Provenance: each value below was estimated by a machine-learned model emulating the named method, and none was calculated or measured. Some random noise has been added.

Going by estimated HSE06, the E_bind for neutral defects (> 0 is attractive) for a pair made of aluminum on a lattice site and palladium on a lattice site in diamond cubic Si should be 0.7 eV.
Using estimated HSE06, we find that the binding energy of the complex for neutral pair from neutral constituents (energy released on pairing) for a B–Au defect pair (B_Ge–Au_i) in diamond-cubic Ge (Fd-3m) is 0.9 eV.
The predicted binding energy of the complex (neutral pair from neutral constituents, energy cost of separating the pair) for the (Mg_Ge + Mo_Ge) complex in germanium (Ge), using estimated HSE06, is about 1.1 eV.
We report the estimated HSE06 pairing energy (neutral pair from neutral constituents, isolated defects minus complex) for the platinum–antimony complex (Pt_i–Sb_Si) in zinc-blende Si0.5Ge0.5 (F-43m, alloy in an ordered configuration) as about 0.8 eV.
Checked the estimated HSE06 attachment energy (one extra neutral interstitial joining a neutral cluster, positive if bound) for the complex formed when an extra silver atom between lattice sites joins a complex of one vacancy and three Sn on adjoining lattice sites in Ge and got about 2.4 eV.
